Machine-learning estimates, not calculations

| formula | theory | remark | result |
|---|---|---|---|
| TbVO4(100) (I41/amd) with a Bi2Ru2O7(111) (Fd-3m) overlayer | ML-r²SCAN+rVV10 | this method failed a lab check: work of separation | ideal work of separation (W_sep) 1.21 J/m2 |
| Li2ZrF6(10-10) (P-31m) with a Ru7B3(10-10) (P63mc) overlayer | ML-r²SCAN+rVV10 | this method failed a lab check: work of separation | ideal work of separation (W_sep) 0.56 J/m2 |
| Ni(001)/brookite-type TiO2(001) | ML-r²SCAN+rVV10 | this method failed a lab check: a work of adhesion's change between two substrates | separation work 1.84 J/m2 |
| Cmcm Pd3Te2(010) on P-3m1 Mg3Sb2(0001) | ML-r²SCAN+rVV10 | this method failed a lab check: work of separation | ideal work of separation (W_sep) 1.45 J/m2 |
| R-3m Sb2Te3(0001) on P4/nmm WO3(001) | ML-r²SCAN+rVV10 | - | ideal work of separation (W_sep) 0.28 J/m2 |
| CdS(110) (F-43m) with a SrMg2Sb2(0001) (P-3m1) overlayer | ML-r²SCAN+rVV10 | - | ideal work of separation (W_sep) 0.84 J/m2 |
| Pm-3m LaCd(100) on Fm-3m LuS(100) | ML-r²SCAN+rVV10 | - | ideal work of separation (W_sep) 1.89 J/m2 |
| SiC(110) (F-43m) with an Yb(110) (Fm-3m) overlayer | ML-r²SCAN+rVV10 | this method failed a lab check: work of separation | ideal work of separation (W_sep) 2.05 J/m2 |
| CdSe(0001)A (P63mc) with a MoP(0001) (P-6m2) overlayer | ML-r²SCAN+rVV10 | this method failed a lab check: work of separation | ideal work of separation (W_sep) 2.9 J/m2 |
| Pd3P2S8(0001) (P-3m1) with a Nb(110) (Im-3m) overlayer | ML-r²SCAN+rVV10 | this method failed a lab check: work of separation | ideal work of separation (W_sep) 2.33 J/m2 |
| KBr(100) (Fm-3m) with a Cu3TaSe4(110) (P-43m) overlayer | ML-r²SCAN+rVV10 | - | ideal work of separation (W_sep) 0.38 J/m2 |
| Pnma TiB(001) on I4/mmm Ba2ZrS4(001) | ML-r²SCAN+rVV10 | this method failed a lab check: work of separation | ideal work of separation (W_sep) 1.65 J/m2 |
| Nb5Si3(110) (I4/mcm) with a Co(0001) (P63/mmc) overlayer | ML-r²SCAN+rVV10 | - | ideal work of separation (W_sep) 4.02 J/m2 |
| TiO2(101) (P42/mnm) with a Nb2AlC(0001) (P63/mmc) overlayer | ML-r²SCAN+rVV10 | this method failed a lab check: work of separation | ideal work of separation (W_sep) 3.08 J/m2 |
| BiInO3(100) (Pna21) with a ScPd3(100) (Pm-3m) overlayer | ML-r²SCAN+rVV10 | this method failed a lab check: work of separation | ideal work of separation (W_sep) 2.4 J/m2 |
| Na3OCl(110) (Pm-3m) with a PdCu3(111) (Pm-3m) overlayer | ML-r²SCAN+rVV10 | this method failed a lab check: work of separation | ideal work of separation (W_sep) 0.72 J/m2 |